- trigonal Cu4MnZn in P-3m1, no. 164: ML-r2SCAN reflectance at the local minimum of the reflection spectrum 45 %
- rhombohedral Zr21NbPd7Se44 in R-3, no. 148: ML-r2SCAN reflectance at the local minimum of the reflection spectrum 31 %
- rhombohedral InCrSe2 in R-3m, no. 166: ML-r2SCAN reflectance at the local minimum of the reflection spectrum 37 %
- orthorhombic Y2AlZn5Ga3Ag in Ibam, no. 72: ML-r2SCAN reflectance at the local minimum of the reflection spectrum 55 %
- Sr2SiAuAl4 in Amm2: ML-r2SCAN reflectance at the local minimum of the reflection spectrum 46 %
- orthorhombic Y2Ir2Sn in Immm, no. 71: ML-r2SCAN reflectance at the local minimum of the reflection spectrum 41 %
- rhombohedral ordered BaLa2Al0.75Ga2.25 in R3m, no. 160: ML-r2SCAN reflectance at the local minimum of the reflection spectrum 54 %
- monoclinic Sr5Ti9Co10 in Cm, no. 8: ML-r2SCAN reflectance at the local minimum of the reflection spectrum 49 %